Neural-network predictions for materials that may not exist (not simulated directly)

Calculations on Hf3ScTa4Sb3As (space group Pnma) with ML-r2SCAN yield a maximum plasma frequency of 2.83 eV.